- Mo3Ga deposited on diamond(111): ML-r²SCAN with HSE06 band edges (remark: this method failed a lab check) n-type Schottky barrier height 4.14 eV
- CaVO3 (Pnma): ML-r²SCAN+U hole effective mass 4.7 m_e